ML-HSE06 + spin-orbit coupling predicts that In0.5Ga0.5Sb/In0.75Al0.25Sb on GaSb(001) has a predicted band gap of In0.5Ga0.5Sb of 0.317 eV.